At the ML-r2SCAN+rVV10 with HSE06 band edges level, a Vac(Hf) center in orthorhombic Hf₈O₁₅ (Imm2, no. 44) (remark: further charges may be stable) shows a (+/0) donor level above the valence band of 0.4 eV. According to ML-HSE, substitutional Nd on the Sn site in SnS₂ (tin disulfide) (No. 166) (remark: further charges may be stable; 4f levels left out) has a (+/0) donor level above the valence band of 0.4 eV. At the ML-r2SCAN+rVV10 with HSE06 band edges level, an Y(Sr) center in monoclinic Sr₂GaGeP (P2₁/m, no. 11) (remark: further charges may be stable) shows a (+/0) donor level above the valence band of 0.4 eV. At the ML-HSE level, a Vac(Na) center in trigonal Na₂Hf(PO₄)₂ (P-3, no. 147) (remark: further charges may be stable) shows a (+/0) donor level above the valence band of 0.2 eV. At the ML-r2SCAN+rVV10 with HSE06 band edges level, an Al(Mg) center in orthorhombic MgSnAsP (I2₁2₁2₁, no. 24) (remark: further charges may be stable) shows a (+/0) donor level above the valence band of 1.7 eV. At the ML-HSE level, a Hᵢ center in monoclinic B₇AsO₁₂ (P2₁/c, no. 14) (remark: further charges may be stable) shows a (+/0) donor level above the valence band of 3.7 eV. According to ML-HSE, Ge on Ca's site in SrCa2As2 (P-3m1) (remark: further charges may be stable) has a (+/0) donor level above the valence band of 0.7 eV. According to ML-HSE, a Hᵢ center in cubic WN₂ (Fd-3m, no. 227) (remark: further charges may be stable) has a (+/0) donor level above the valence band of 1.4 eV.